Approximate values from a learned model for real and hypothetical materials (not simulated directly).

ML-r2SCAN gives CaTiO3 [P-31m] a hole mass of 2.33 m_e.
ML-r2SCAN predicts that TiTeO5 [C2/c] has a hole mass of 2.08 m_e.
ML-r2SCAN+rVV10 predicts that Si12H10N2S6 [P-1] has a hole mass of 1.99 m_e.
ML-r2SCAN gives PbMgSi2O7 [P21/c] a hole mass of 6.0 m_e.
ML-r2SCAN+rVV10, averaged at 300 K predicts that germanium(IV) nitride (Ge3N4) [Fd-3m] has a mean hole mass of 1.16 mₑ.
ML-r2SCAN+rVV10 gives Ti6FeH15N9Cl4 [Pmc21] a hole mass of 10.2 m_e.
ML-r2SCAN+rVV10 gives KCaPuCl6 [P-31c] a hole mass of 48 m_e.
ML-r2SCAN+U+rVV10 predicts that La2CoO3(SO4) [Pbcm] has a hole mass of 9.2 m_e.
ML-r2SCAN+U predicts that VZn2Fe2AsO8 [P-1] has a hole mass of 15.0 m_e.
ML-r2SCAN predicts that Ba2B10O17 [P-1] has a hole mass of 10.6 m_e.
ML-r2SCAN+rVV10 predicts that C10F22Cl4Cu2Rh2 [P21/c] has a hole mass of 13.6 m_e.
ML-r2SCAN+U predicts that CsRb2MnO4 [I-42m] has a hole mass of 7.2 m_e.
ML-r2SCAN+rVV10 gives CuFe2Se3I [P-1] a hole mass of 1.51 m_e.
ML-r2SCAN+U gives GaTi3O6 [I-42d] a hole mass of 9.1 m_e.
ML-r2SCAN gives KSrNpO4 [Cmc21] a hole mass of 8.0 m_e.
ML-r2SCAN+rVV10 gives K5Pb3Te3 [Pnma] a hole mass of 1.61 m_e.
ML-r2SCAN predicts that K3Sr2Be6B3Te4F46 [P1] has a hole mass of 39 m_e.
ML-r2SCAN+U predicts that Ni2Te9As3W10O48 [C2/c] has a hole mass of 9.5 m_e.
ML-r2SCAN predicts that RbLu3Zn2Cr2O13 [Pnma] has a hole mass of 4.8 m_e.
ML-r2SCAN gives La2AgInSe5 [Cmc21] a hole mass of 1.00 m_e.
ML-r2SCAN gives Na2LiRhO4 [P2/m] a hole mass of 3.6 m_e.
ML-r2SCAN+rVV10 predicts that Y2Te3 [R-3m] has a hole mass of 0.59 m_e.
ML-r2SCAN+rVV10 predicts that Al3Tl2As5Se5S15 [P1] has a hole mass of 2.63 m_e.
ML-HSE06 with spin-orbit coupling where it matters, averaged at 300 K, over all directions gives CuAl3P2Se2 [Pmc21] (carriers: holes) a mean hole mass in HSE06 of 0.91 mₑ.